Values estimated by a neural network for materials that may not exist

With ML-r2SCAN, we obtain for a neutral nitrogen monovacancy (V_N) in Fe3CoN4 (space group No. 215) (N-rich limit) a defect formation enthalpy ΔHf of 1.05 eV.